The numbers that follow are not calculations or measurements: all are machine-learned estimates of what the specified method would give. Some random noise has been added.

Evaluating the interstitial binding energy (relative to the existing neutral cluster and a distant neutral interstitial, positive if bound) for the dopant-decorated vacancy Mg2V in diamond cubic elemental silicon with the W_i defect attached with estimated hybrid DFT (HSE06) gives 3.0 eV.
Estimated bulk-to-interface segregation energy for Zn occupying one Si site at the buried interface of Na-covered SiGe (100) (remark: an idealized interface) (estimated DFT (r2SCAN)): about -0.8 eV.
For a defect pair of substitutional carbon on the oxygen site and niobium at an interstitial site in alpha-quartz silicon(IV) oxide, the binding energy (positive if they attract) (between neutral defects) at the estimated hybrid DFT (HSE06) level of theory is about 7.3 eV.
Turning to the Sb (0001)/C54-type TiSi2 (111) boundary decorated with 13.4 atoms/nm² of S (remark: this method has passed no lab check, and failed one on pairs that react), the estimated r2SCAN+rVV10 work of separation amounts to about 0.53 J m⁻².
In this work, the segregation energy for the RhSi/Si (110) interface with Ti at an interstitial site (remark: an idealized interface) at the estimated DFT (r2SCAN) level is -1.9 eV.
Note on an interface between Ag and Ge (111) containing one vanadium atom in an interstitial position (remark: an idealized interface): solute segregation energy (energy with the dopant at its preferred interface site less that with it in the semiconductor) with estimated DFT (r2SCAN) is -1.68 eV.
